Approximate values: calculated results with some random noise added.

Going by approximate r2SCAN+rVV10 with HSE06 band edges, the electron barrier from the lower sheet into the upper for a PtTeSe/MoTe$_{2}$ van der Waals heterostructure should be -0.47 eV.
Next is a MoSTe/GaSe van der Waals heterostructure, where approximate r2SCAN+rVV10 with HSE06 band edges puts the electron barrier from the lower sheet into the upper at about -0.17 eV.
Entry for a WTeS/WSSe van der Waals heterostructure: approximate r2SCAN+rVV10 with HSE06 band edges electron barrier from the lower sheet into the upper = about -1.13 eV.
What does approximate r2SCAN+rVV10 with HSE06 band edges give for the electron barrier from the lower sheet into the upper of a SrFI/MoSi$_{2}$N$_{4}$ van der Waals heterostructure? 1.9 eV.
